A fitted model's guesses for real and hypothetical materials

| compound | symmetry | system | method | remark | result |
|---|---|---|---|---|---|
| MnIn4Ga4NiPd5Ru5 | P4/mmm | - | ML-r2SCAN | - | bulk modulus 179 GPa |
| LaSF(001) [P4/nmm] on a Sr2ZnN2(001) [I4/mmm] substrate | - | - | ML-r²SCAN+rVV10 | this method failed a lab check | work of separation 0.6 J/m² |
| Ni3Si in contact with Cd2SeTe(001) | - | - | ML-r²SCAN with HSE06 band edges | this method failed a lab check | electron barrier 0.1 eV |
| Ga2O3(100) [C2/m]/SrGa2Te4(010) [Cccm] stack | - | - | ML-r²SCAN+rVV10 with HSE06 band edges | - | valence offset (film less substrate) -3.5 eV |
| ZnSbSe | P2/m | (102) surface plane | ML-r2SCAN | - | work function 4.7 eV |
| Cu2BeSiSe4 | R3m | - | ML-r²SCAN, over all directions | - | mean electron mass 0.27 electron masses |
| a-GeO2-SiO2-WO3 (41 mol% SiO2 and 15 mol% WO3, balance GeO2) | - | - | ML-r²SCAN+rVV10 | a learned potential made the glass | density 3.5 g/cm³ |
| ML MoTe2 on a 1T-TaSe2 electrode | - | - | ML-r²SCAN+rVV10 | - | unrelaxed work of separation 0.3 J/m² |
| RhBO3 | Pnma | - | ML-r2SCAN | - | estimated band gap 1.3 eV |
| La2HoTe4 | I-42d | (112) surface | ML-RPBE | - | adsorption energy of C by RPBE 2.8 eV |
| TeS3I3ClF4 | Pm | - | ML-r²SCAN+rVV10 | - | estimated band gap 1.3 eV |
| Ba3TiNb4O15 | P-421c | - | ML-r2SCAN | - | hole mass 4 m_e |